Estimates, from a fitted model

Columns: ML-estimated bandgap [eV]; ML-estimated melting point [kelvin]; ML-estimated hardness H [GPa]
K2Ag3Bi3S6.96Se0.04 = 1.21, 969, 0.95
Ti₀.₃₂Nb₁.₆₈N₃.₀₃S₀.₁₂ = 1.19, 2085, 15.8
Ni0.2H5Pt0.8S5C8 = 1.67, 580, 2.05
Cu₁.₂₃Mn₀.₇₇O = 2.01, 1455, 3.31
InAgHg₂Se₄ (I4̄2m) = 0.40, 1050, 0.76
Sm₀.₁AlAs₂.₉O₉ = 5.01, 1127, 7.1
Ca2ZnMoO6 (I4/m) = 2.75, 1775, 7.6
Tl₂Sn(GeSe₃)₂ = 1.42, 767, 0.78
Fe₂W₃O₈ = 1.10, 1667, 7.8
ScTlS1.96Te0.04 = 1.46, 1519, 2.02
GaNaSe2 = 2.93, 1042, 1.31
CuAl₀.₂In₀.₈O₂ = 2.35, 1718, 5.7
SmV2BiSe8 = 0.57, 1175, 2.00
BaLa₀.₈Co₀.₂O₃ = 2.04, 1881, 5.8
Rb₃AsSe₃ (R3c) = 2.29, 822, 0.68
Ta₄Ni₂O₁₁ = 3.48, 2075, 9.2